Surrogate-model predictions for real and hypothetical materials (not calculations)

ML-r2SCAN with HSE06's shift run on amorphous Ta83Ge12Si5 oxide (remark: a learned potential made the glass; this method failed a lab check) finished: estimated Tauc gap = 4.8 eV
ML-r2SCAN with HSE06's shift run on amorphous Ge53As14Te24Se9 (remark: a learned potential made the glass; this method failed a lab check) finished: estimated Tauc gap = 0.4 eV
ML-r2SCAN with HSE06's shift run on amorphous Hf23Se69Te8 (remark: a learned potential made the glass; this method failed a lab check) finished: estimated Tauc gap = 1.6 eV
ML-r2SCAN with HSE06's shift run on amorphous Zn57Sn18Ga18W7 oxide (remark: a learned potential made the glass; this method failed a lab check) finished: estimated Tauc gap = 2.9 eV
ML-r2SCAN with HSE06's shift run on Ge0.4B0.31Ta0.16Si0.13Ox glass (remark: a learned potential made the glass; this method failed a lab check) finished: estimated Tauc gap = 5.4 eV
ML-r2SCAN with HSE06's shift run on amorphous Al45Zr26Si15Hf14 oxide (remark: a learned potential made the glass; this method failed a lab check) finished: estimated Tauc gap = 5.6 eV
ML-r2SCAN with HSE06's shift run on amorphous Si64B36 oxynitride with 76% N (remark: a learned potential made the glass; this method failed a lab check) finished: estimated Tauc gap = 4.5 eV
ML-r2SCAN with HSE06's shift run on HfSiTiOx glass (Hf:Si:Ti = 73:21:6) (remark: a learned potential made the glass; this method failed a lab check) finished: estimated Tauc gap = 4.6 eV
ML-r2SCAN with HSE06's shift run on Lu0.45Hf0.26La0.25Ti0.04Ox glass (remark: a learned potential made the glass; this method failed a lab check) finished: estimated Tauc gap = 4.8 eV
ML-r2SCAN with HSE06's shift run on B0.58La0.38Hf0.04Ox glass (remark: a learned potential made the glass; this method failed a lab check) finished: estimated Tauc gap = 6.3 eV
ML-r2SCAN with HSE06's shift run on hafnium aluminum lanthanum oxynitride glass (Hf0.7Al0.21La0.09O1.233N0.411) (remark: a learned potential made the glass; this method failed a lab check) finished: estimated Tauc gap = 3.9 eV
ML-r2SCAN with HSE06's shift run on Sn0.59Hf0.34Zn0.07Ox glass (remark: a learned potential made the glass; this method failed a lab check) finished: estimated Tauc gap = 3.2 eV